Provenance: each value below was estimated by a machine-learned model emulating the named method, and none was calculated or measured. Some random noise has been added.

The table lists the ML-r2SCAN interfacial segregation energy for the Li/Ge(001) heterointerface hosting one Zn atom in place of a host Ge atom (remark: an idealized interface) as -1.3 eV.
ML-r2SCAN best-site segregation energy (interface minus semiconductor interior) for one Te atom in place of a host Ge atom in the interfacial region of alpha-FeSi2/Ge(001) (remark: an idealized interface): -2.8 eV.
For an extra Ni atom between lattice sites at the interface between Ir and SiGe(110) (remark: an idealized interface), the dopant segregation energy (best interface site relative to the semiconductor interior, negative if the interface is preferred) expected from ML-r2SCAN is about -1.5 eV.
ML-r2SCAN puts the interfacial segregation energy for an interstitial Zn atom at an interface site in the CoSi (FeSi type)/Si(111) stack (remark: an idealized interface) at -2.13 eV.
